# Output of a DFT surrogate

When β-(Al$_{0.375}$Ga$_{0.625}$)$_{2}$O$_{3}$/β-Al$_{1.25}$In$_{0.5}$Ga$_{0.25}$O$_{3}$, coherently strained to ($\bar{2}$01)-oriented β-Al$_{0.75}$Ga$_{1.25}$O$_{3}$ is calculated with an ML model of a dielectric-dependent hybrid + SOC (remark: this method failed a lab check), the electron barrier from the first layer into the second is -0.05 eV. We ran an ML model of a dielectric-dependent hybrid + SOC on Ca0.5Pb0.5Zr0.25Hf0.75O3/Ba0.5Ca0.5HfO3 on NdGaO3(001) (remark: this method failed a lab check) and found that its electron barrier from the first layer into the second is 0.09 eV. When β-AlIn0.25Ga0.75O3/β-Al1.5In0.5O3 on β-Al1.25In0.25Ga0.5O3(−201) is calculated with an ML model of a dielectric-dependent hybrid + SOC (remark: this method failed a lab check), the electron barrier from the first layer into the second is 0.36 eV. When BaSn$_{0.25}$Ti$_{0.75}$O$_{3}$/BaSnO$_{3}$, coherently strained to (001)-oriented PbTiO$_{3}$ is calculated with an ML model of a dielectric-dependent hybrid + SOC (remark: this method failed a lab check), the electron barrier from the first layer into the second is -0.45 eV.